Approximate values: calculated results with some random noise added.

The approximate DFT-HSE06 result for the binding energy of the complex (neutral defects, isolated defects minus complex) of Si-site Hf next to Si-site Mg (HfSi–MgSi) in β-silicon nitride (P63/m) is 0.1 eV.
The approximate HSE06 + spin-orbit coupling number for the CBM of ZnSe0.375Te0.625 relative to Cd0.0625Mg0.9375Se of the CdMgSe (Cd fraction 0.0625)/ZnSeTe (Te fraction 0.625) interface, coherently strained to (001)-oriented InP is about -0.26 eV.
Question: For the Σ3(112) GB of Rh with S_i at site 1 and Cl_i at site 3, what is the mean segregation energy ΔE_seg per point defect in approximate r2SCAN (VASP, on a learned potential's structure, coarse mesh)? Answer: -1.16 eV.
The approximate DFT-HSE06 functional places the binding energy of the complex (neutral defects, isolated defects minus complex) for Zr-site La next to a vacancy on the O sublattice (LaZr–VO) in ordered Hf0.5Zr0.5O2 (Pc, alloy in an ordered configuration) at 4.3 eV.
